Surrogate-model predictions

According to estimated r2SCAN+rVV10, face-centered cubic Th(111) on an orthorhombic LaGaO3(110) substrate (remark: this method failed a lab check: work of separation) has a work of interfacial separation of 2.26 J m-2. According to estimated r2SCAN+rVV10, γ-Ni(100) on a CrB-type NiB(111) substrate has a work of interfacial separation of 4.58 J m-2. At the estimated r2SCAN+rVV10 level, cubic FeRh(100) on a kesterite-type Cu2ZnSnS4(100) substrate (remark: this method failed a lab check: work of separation) shows a work of interfacial separation of 2.51 J m-2. According to estimated r2SCAN+rVV10, cubic AgBr(100) on a cation-ordered rock-salt Li3NbO4(100) substrate has a work of interfacial separation of 0.36 J m-2. At the estimated r2SCAN+rVV10 level, Pm-3m VIr3(110) on I4/mmm Y2BiO2(103) shows a work of interfacial separation of 2.32 J m-2. According to estimated r2SCAN+rVV10, TiAl3-type NbGa3(101) on a trigonal Sb2Te(0001) substrate has a work of interfacial separation of 1.09 J m-2. According to estimated r2SCAN+rVV10, cubic TaN(100) on an orthorhombic PbBr2(100) substrate (remark: this method failed a lab check: work of separation) has a work of interfacial separation of 0.98 J m-2. According to estimated r2SCAN+rVV10, orthorhombic Ru2Si(001) on an anosovite-type Ta3N5(001) substrate (remark: this method failed a lab check: work of separation) has a work of interfacial separation of 2.41 J m-2.